Machine-learning estimates, not calculations

Task: estimate the ML-predicted r2SCAN+rVV10 result for hexagonal WN (10-10) on an orthorhombic PdSi (011) substrate.
Answer: work per unit area to separate the interface into two free surfaces 1.33 J/m2

Task: estimate the ML-predicted r2SCAN+rVV10 result for Cu (111) on a RuO2 (101) substrate (remark: this method has passed no lab check, and failed one on pairs that react).
Answer: reversible work per unit area to separate the interface into two free surfaces 1.95 J/m2

Q: What does ML-predicted r2SCAN+rVV10 give for P2/c MgWO4(110) on I4/mmm Ca4Bi2O(001)?
A: The work per unit area to separate the interface into two free surfaces is 0.61 J/m2.

Task: estimate the ML-predicted r2SCAN+rVV10 result for hexagonal NiAs (10-11) on a cubic GaSb (110) substrate (remark: this method failed a lab check: work of separation).
Answer: work per unit area to separate the interface into two free surfaces 1.25 J/m2

Q: What does ML-predicted r2SCAN+rVV10 give for rock-salt ErAs (100) on a half-Heusler NbFeSb (110) substrate (remark: this method failed a lab check: work of separation)?
A: The work per unit area to separate the interface into two free surfaces is 1.81 J/m2.

Task: estimate the ML-predicted r2SCAN+rVV10 result for hexagonal PdTe (10-10) on a cubic GeTe (110) substrate (remark: this method failed a lab check: work of separation).
Answer: work per unit area to separate the interface into two free surfaces 0.83 J/m2

Task: estimate the ML-predicted r2SCAN+rVV10 result for Pm-3n Nb3Ge(100) on I41md NbAs(001).
Answer: work per unit area to separate the interface into two free surfaces 4.16 J/m2

Task: estimate the ML-predicted r2SCAN+rVV10 result for orthorhombic Nb5B6 (010) on a bcc Mo (110) substrate.
Answer: work per unit area to separate the interface into two free surfaces 4.84 J/m2

Task: estimate the ML-predicted r2SCAN+rVV10 result for P63/mcm Hf5Al3N(10-11) on Pnma BaCu2S2(001) (remark: this method failed a lab check: work of separation).
Answer: work per unit area to separate the interface into two free surfaces 3.23 J/m2

Q: What does ML-predicted r2SCAN+rVV10 give for cubic YB6 (110) on a trigonal IrGe4 (10-11) substrate?
A: The work per unit area to separate the interface into two free surfaces is 1.73 J/m2.

Task: estimate the ML-predicted r2SCAN+rVV10 result for cubic Yb (100) on an orthorhombic NiSi (111) substrate.
Answer: work per unit area to separate the interface into two free surfaces 2.87 J/m2

Q: What does ML-predicted r2SCAN+rVV10 give for Fd-3m ScNi2(110) on Fd-3m C(110) (remark: this method failed a lab check: work of separation)?
A: The work per unit area to separate the interface into two free surfaces is 4.83 J/m2.

Q: What does ML-predicted r2SCAN+rVV10 give for Fm-3m ScSb(100) on P63/mmc Ta3AlC2(0001)?
A: The work per unit area to separate the interface into two free surfaces is 2.72 J/m2.

Q: What does ML-predicted r2SCAN+rVV10 give for antiperovskite Sr3BiN (110) on a kesterite Cu2ZnSnS4 (100) substrate?
A: The work per unit area to separate the interface into two free surfaces is 1.13 J/m2.

Task: estimate the ML-predicted r2SCAN+rVV10 result for Pnnm PtGe2(110) on I-42d CuInTe2(001) (remark: this method failed a lab check: work of separation).
Answer: work per unit area to separate the interface into two free surfaces 1.1 J/m2

Q: What does ML-predicted r2SCAN+rVV10 give for tetragonal TiAl (110) on a rhombohedral Pt3Te4 (0001) substrate?
A: The work per unit area to separate the interface into two free surfaces is 1.49 J/m2.

Task: estimate the ML-predicted r2SCAN+rVV10 result for bcc Cs (110) on a hexagonal ZnO (11-20) substrate (remark: this method failed a lab check: work of separation).
Answer: work per unit area to separate the interface into two free surfaces 0.77 J/m2

Task: estimate the ML-predicted r2SCAN+rVV10 result for P4/mmm CoPt(101) on Fm-3m AcH2(111).
Answer: work per unit area to separate the interface into two free surfaces 2.6 J/m2

Task: estimate the ML-predicted r2SCAN+rVV10 result for orthorhombic CuTe (001) on a rhombohedral ScAlCO (01-12) substrate (remark: this method failed a lab check: work of separation).
Answer: work per unit area to separate the interface into two free surfaces 0.5 J/m2

Task: estimate the ML-predicted r2SCAN+rVV10 result for fcc Al (110) on a hexagonal Sc5Ge3 (10-10) substrate.
Answer: work per unit area to separate the interface into two free surfaces 2.44 J/m2

Task: estimate the ML-predicted r2SCAN+rVV10 result for orthorhombic PtSi (011) on a tetragonal ZrH2 (101) substrate.
Answer: work per unit area to separate the interface into two free surfaces 2.37 J/m2

Task: estimate the ML-predicted r2SCAN+rVV10 result for CsCl-type ThTe (110) on a trigonal SiTe2 (01-11) substrate.
Answer: work per unit area to separate the interface into two free surfaces 1.7 J/m2

Task: estimate the ML-predicted r2SCAN+rVV10 result for trigonal Ni2In3 (10-10) on a tetragonal Ti5Se4 (100) substrate.
Answer: work per unit area to separate the interface into two free surfaces 1 J/m2

Q: What does ML-predicted r2SCAN+rVV10 give for hexagonal TaB2 (10-12) on a cubic CuCl (110) substrate (remark: this method failed a lab check: work of separation)?
A: The work per unit area to separate the interface into two free surfaces is 2.03 J/m2.